Calculated results with some random noise added

approximate HSE06 run on alpha-Al₂O₃ in R-3c, Cl_O–Cl_O (remark: at or just beyond a band edge in HSE06) finished: transition level above valence band (0/-1) = 8.32 eV
approximate HSE06 run on HfO2 in Pca21, N on O's site next to interstitial H (remark: the host may rearrange around N_O–H_i(+6); N_O–H_i(+6) may not be converged) finished: transition level above valence band (+6/+4) = 0.73 eV
approximate HSE06 run on indium phosphide (InP), V_P defect finished: transition level above valence band (+1/-1) = 1.02 eV
approximate HSE06 run on rhombohedral LaAlO3 in R-3c, Ca on La's site next to a vacancy of O finished: transition level above valence band (+1/0) = 3.8 eV
approximate HSE06 run on 4H-SiC in P6₃mc, Sc_Si–Cᵢ (remark: Sc_Si–C_i(+3) can rearrange into a lower defect; Sc_Si–C_i(+3) may not be converged) finished: transition level above valence band (+3/+1) = 0.5 eV
approximate HSE06 run on beta-Ga₂O₃, Si_Ga–Ti_Ga finished: transition level above valence band (+2/+1) = 3.01 eV
approximate HSE06 run on rutile GeO₂, As_Ge–Sb_Ge finished: transition level above valence band (+2/0) = 2.92 eV
approximate HSE06 run on aluminum nitride (AlN), Hf_Al–Mg_Al finished: transition level above valence band (+1/0) = -0.05 eV
approximate HSE06 run on beta-Si₃N₄, Mg_Si–Ti_Si finished: transition level above valence band (-1/-2) = 1.49 eV
approximate HSE06 run on hafnon (HfSiO₄), Ti_Hf–V_O finished: transition level above valence band (0/-1) = 3.63 eV
approximate HSE06 run on Ge, P_Ge–S_Ge (remark: at or just beyond a band edge in HSE06) finished: transition level above valence band (+1/-1) = 0.91 eV
approximate HSE06 run on gallium nitride (GaN), C_N–In_Ga (remark: C_N–In_Ga(+5) may not be converged) finished: transition level above valence band (+5/+3) = 0.28 eV
approximate HSE06 run on monoclinic ZrO₂, Ca_Zr–Cl_O (remark: the host may rearrange around Ca_Zr–Cl_O(+3); Ca_Zr–Cl_O(+3) may not be converged; the host may rearrange around Ca_Zr–Cl_O(+2); a lower state of Ca_Zr–Cl_O(+2) may be missing) finished: transition level above valence band (+3/+2) = -0.46 eV